Rough figures, taken from calculations and perturbed at random.

The segregation energy with respect to a bulk site that approximate r²SCAN (VASP, relaxed, cutoff ev: 500, datasets: semicore) assigns to Si-site C at the junction of amorphous Ti$_{0.50}$Si$_{0.50}$ with Si (sample no. 4, layer 1, site no. 3, local environment: 2 Ti, 3 Si) is -0.69 eV.
For a system consisting of B for Si in the film (site 11, with 7 Ti and 2 Si as neighbours) at a contact of amorphous Ti0.50Si0.50 on Si, sample 7, the approximate HSE06 + spin-orbit coupling segregation energy with respect to a bulk site is -0.51 eV.
For substitutional As on the Si site (site 5, 8 Ti and 1 Ge neighbors) in the amorphous Ti$_{0.62}$(Si,Ge)0.38 contact film on Si$_{0.5}$Ge$_{0.5}$ (sample 1), the approximate HSE06 + spin-orbit coupling segregation energy with respect to a bulk site is -1.5 eV.
The short answer is that the approximate r²SCAN (Ansatz, on VASP's structure, k points: 4) segregation energy with respect to a bulk site for substitutional P on Si site 1 (1 Ni and 3 Si neighbors) in the film of the amorphous Ni$_{0.50}$Si$_{0.50}$/Si contact (sample 3) is about -0.6 eV.
Note that the approximate r²SCAN (VASP, relaxed, force limit: 0.01) segregation energy with respect to a bulk site for Se for Si in plane 3 (site 3, with 1 Ge and 3 Si as neighbours) at a contact of amorphous Ti0.50(Si,Ge)0.50 on Si0.5Ge0.5, wide sample 3 is -1.0 eV.
Applied to Si-site B at the junction of amorphous Co$_{0.50}$Si$_{0.50}$ with Si (sample no. 1, layer 1, site no. 1, local environment: 3 Co, 2 Si), approximate HSE06 (Ansatz, unrelaxed, k points: 2, spin: True) gives the segregation energy with respect to a bulk site as -0.9 eV.
